(01-12) Cd2 Mg1 O3 surface [No. 164]
functional: ML-r2SCAN meta-GGA
surface energy per unit area: 0.9 J/m2

(001) Mn1 Nb2 Ta3 surface [No. 74]
functional: ML-r2SCAN meta-GGA
surface energy per unit area: 2.5 J/m2

(111) As3 Tb4 surface [No. 220]
functional: ML-r²SCAN+rVV10
surface energy per unit area: 1.3 J/m2

Ba4Au8Pd [C2/m], (001) surface
functional: ML-r2SCAN meta-GGA
surface energy per unit area: 0.6 J/m2

KBa12Ir4 [Im-3], (211) surface
functional: ML-r²SCAN+rVV10
surface energy per unit area: 0.4 J/m2

(102) As4 Ga2 Mg1 Si1 surface [No. 82]
functional: ML-r²SCAN+rVV10
surface energy per unit area: 0.8 J/m2

(110) Ag1 B1 O2 surface [No. 67]
functional: ML-r2SCAN meta-GGA
surface energy per unit area: 0.4 J/m2

(010) Ag1 Ba4 Sr1 surface [No. 15]
functional: ML-r2SCAN meta-GGA
surface energy per unit area: 0.3 J/m2

(100) Ge15 Mo1 O48 Ti8 surface [No. 1]
functional: ML-r2SCAN meta-GGA
surface energy per unit area: 0.7 J/m2

(100) P3 Zn3 Zr2 surface [No. 62]
functional: ML-r2SCAN meta-GGA
surface energy per unit area: 0.8 J/m2

(20-21) Au1 Ga1 Mg1 surface [No. 189]
functional: ML-r2SCAN meta-GGA
surface energy per unit area: 0.9 J/m2

(010) N4 Sc1 Ti5 surface [No. 70]
functional: ML-r2SCAN meta-GGA
surface energy per unit area: 1.8 J/m2

Ta2Mo2O11 [Pmn21], (230) surface
functional: ML-r2SCAN meta-GGA
surface energy per unit area: 0.7 J/m2

(010) Ag6 Cs4 Mo5 O20 surface [No. 2]
functional: ML-r2SCAN meta-GGA
surface energy per unit area: 0.2 J/m2

(1-12) Cu2 Ge1 O1 S3 Zn1 surface [No. 1]
functional: ML-r2SCAN meta-GGA
surface energy per unit area: 0.5 J/m2

(1-20) Cd1 Cl5 La5 O12 W2 surface [No. 2]
functional: ML-r²SCAN+rVV10
surface energy per unit area: 0.8 J/m2

(10-11) Fe1 Ni1 Si2 surface [No. 146]
functional: ML-r2SCAN meta-GGA
surface energy per unit area: 1.9 J/m2

(21-30) C1 Nb1 P1 Ti1 surface [No. 186]
functional: ML-r²SCAN+rVV10
surface energy per unit area: 2.7 J/m2

(114) Ge3 Ir5 Rh4 Ta7 surface [No. 107]
functional: ML-r2SCAN meta-GGA
surface energy per unit area: 2.2 J/m2

(001) Cu1 Tb1 Ti1 surface [No. 59]
functional: ML-r2SCAN meta-GGA
surface energy per unit area: 1.0 J/m2

(100) Au2 Mg1 Mn1 O6 surface [No. 15]
functional: ML-r2SCAN meta-GGA
surface energy per unit area: 0.9 J/m2

(001) H5 Pd1 Rb3 surface [No. 127]
functional: ML-r²SCAN+rVV10
surface energy per unit area: 0.3 J/m2

AuZnSbAs [P212121], (010) surface
functional: ML-r2SCAN meta-GGA
surface energy per unit area: 0.5 J/m2

(131) Bi3 Ge1 Se2 surface [No. 15]
functional: ML-r2SCAN meta-GGA
surface energy per unit area: 0.2 J/m2